These calculated values have been blurred a little, so none is exact

approximate HSE06 predicts that the Hf_Si-P_Si complex in beta-Si3N4 (P63/m) has a binding energy evaluated at the valence band's top of 0.28 eV. approximate HSE06 predicts that the As_B-Be_B pair in cubic BAs has a binding energy (positive if they attract) (As_B(+1) + Be_B(-1) → As_B–Be_B(0)) of 0.33 eV. approximate HSE06 predicts that B on C's site next to O on C's site in 4H-SiC (P63mc) has a binding energy with the Fermi level at mid-gap of 1.09 eV. approximate HSE06 predicts that the Ca_Hf-F_O pair in monoclinic HfO2 (remark: the host may rearrange around Ca_Hf(0)) has a binding energy, neutral complex from neutral partners of 4.97 eV. approximate HSE06 gives a N_O substitution beside Al replacing a Si atom in low quartz (SiO2) a fixed-charge binding energy (q = -2) of -1.95 eV. approximate HSE06 predicts that the F_O-N_O complex in zircon, ZrSiO4 (remark: F_O–N_O(+5) may not be converged; the host may rearrange around F_O–N_O(+5); the host may rearrange around N_O(+4)) has a binding energy of the pair in charge state +5 of -0.79 eV. approximate HSE06 predicts that the Ga-on-Al substitution directly beside the La-on-Al substitution in sapphire (Al2O3) has a binding energy (positive if they attract) (Ga_Al(0) + La_Al(+1) → Ga_Al–La_Al(+1)) of 0.11 eV. approximate HSE06 gives Li at a Zn site paired with a F atom at an interstitial site in InGaZnO4 (P2/m) (an ordered alloy) (remark: Li_Zn–F_i can rearrange into a lower defect; F_i(+1) can rearrange into a lower defect; F_i can rearrange into a lower defect) a binding energy of the +1 complex of 0.45 eV. approximate HSE06 gives the nearest-neighbour pair of the Se vacancy and a single O atom replacing Se in bulk 2H-WSe2 a binding energy (positive if they attract) (O_Se(0) + v_Se(0) → O_Se–v_Se(0)) of -0.06 eV. approximate HSE06 gives Sn occupying one Ge site and the Sb_Ge substitutional defect side by side in diamond-cubic Ge (Fd-3m) a binding energy (attraction positive) for Sb_Ge(+1) + Sn_Ge(0) → Sb_Ge–Sn_Ge(+1) of -0.02 eV. approximate HSE06 gives Al in place of one Sn atom next to a Sb atom occupying a Sn site in rutile SnO2 an energy released by the reaction Al_Sn(-1) + Sb_Sn(+1) → Al_Sn–Sb_Sn(0) of 0.29 eV. approximate HSE06 gives Hf on Zr's site next to Y on Zr's site in monoclinic ZrO2 (P21/c) a reaction energy gain for Hf_Zr(0) + Y_Zr(0) → Hf_Zr–Y_Zr(0) of 0.23 eV. approximate HSE06 predicts that Ga at a Si site next to a vacant Si site in silicon (remark: the host may rearrange around v_Si(-2)) has an equilibrium binding energy at the conduction band's bottom of 0.22 eV. approximate HSE06 gives Ca occupying one Al site with O on the N sublattice as its nearest neighbour in wurtzite AlN a E_B (neutral) of 5.23 eV. approximate HSE06 predicts that the Mg_Ti-Mg_Ti pair in rutile TiO2 (P42/mnm) (remark: sensitive to the host's soft mode; Mg_Ti–Mg_Ti(-4) may not be converged) has a binding energy at E_F = mid-gap of 0.15 eV. approximate HSE06 predicts that a complex of a Se atom occupying an As site and the As vacancy in zinc-blende GaAs (remark: the host may rearrange around Se_As–v_As(0); Se_As–v_As can rearrange into a lower defect; v_As can rearrange into a lower defect) has a binding energy (positive if they attract) (Se_As(+1) + v_As(-1) → Se_As–v_As(0)) of 0.64 eV. approximate HSE06 gives O on P's site next to P on In's site in zinc-blende InP a binding energy for O_P(+1) + P_In(+2) → O_P–P_In(+3) of 0.56 eV. approximate HSE06 predicts that a nearest-neighbor pair of the Ga vacancy and Zn in place of one Ga atom in hexagonal GaN (remark: Zn_Ga–v_Ga can rearrange into a lower defect) has an energy gain upon Zn_Ga(-1) + v_Ga(0) → Zn_Ga–v_Ga(-1) of 0.34 eV. approximate HSE06 predicts that nitrogen in place of one oxygen atom paired with a H_i interstitial in quartz-type GeO2 has a complex binding energy, N_O(+1) + H_i(+1) → N_O–H_i(+2) of -0.87 eV. approximate HSE06 predicts that P at a site normally held by C and a single N atom replacing C side by side in diamond has a reaction energy gain for N_C(+1) + P_C(+1) → N_C–P_C(+2) of -1.07 eV. approximate HSE06 predicts that Ti in place of one Mg atom next to a H atom at an interstitial site in periclase (MgO) has a binding energy at E_F = the valence band's top of -0.64 eV. approximate HSE06 gives a nearest-neighbor pair of a Si_B substitution and a silicon atom occupying a boron site in bulk hexagonal BN an energy released by the reaction Si_B(0) + Si_B(0) → Si_B–Si_B(0) of 1.25 eV. approximate HSE06 predicts that the Si_La-Sr_La pair in hexagonal La2O3 (P-3m1) has a binding energy (positive if they attract) (Si_La(+1) + Sr_La(-1) → Si_La–Sr_La(0)) of 0.46 eV. approximate HSE06 predicts that the nearest-neighbour configuration of interstitial F and O substituting for F in CaF2 (Fm-3m) (remark: O_F–F_i(-2) is lower with its parts further apart) has a complex binding energy with E_F at the conduction band's bottom of -0.45 eV. approximate HSE06 predicts that N on the O sublattice immediately neighbouring Ga at a site normally held by Hf in Hf0.5Zr0.5O2 in hafnia's polar orthorhombic form, with Hf and Zr in alternate (001) planes has a pair binding energy at total charge +1 of 1.57 eV. approximate HSE06 gives Cl substituting for S paired with a V_S vacancy in bulk 2H-MoS2 a binding energy evaluated at the conduction band's bottom of 0.22 eV. approximate HSE06 gives one Ga atom in place of a host Si atom and Ga occupying one Si site side by side in SiGe, ordered as zinc blende (the real alloy is random) a binding energy of the pair in charge state 0 of 0.27 eV. approximate HSE06 gives the N_O-S_O pair in beta-Ga2O3 (C2/m) a fixed-charge binding energy for N_O(+1) + S_O(0) → N_O–S_O(+1) of 1.74 eV. approximate HSE06 predicts that the nearest-neighbour configuration of an extra H atom between lattice sites and Nb occupying one Ti site in antiferrodistortive SrTiO3 (remark: sensitive to the host's soft mode; the perfect host can distort, which the reference lacks) has a binding energy evaluated at mid-gap of 0.1 eV. approximate HSE06 predicts that the Cl_O-Si_Zn pair in wurtzite ZnO (P63mc) has a pair binding energy at total charge +3 of -1.09 eV. approximate HSE06 predicts that the first-neighbour pair formed by an extra O atom between lattice sites and Sn on the In sublattice in bixbyite In2O3 has a stabilization energy of the pair in Sn_In(+1) + O_i(0) → Sn_In–O_i(+1) of 0.27 eV. approximate HSE06 gives B on the Be sublattice paired with an interstitial H atom at nearest-neighbour distance in wurtzite BeO a pair binding energy at total charge +2 of -0.71 eV.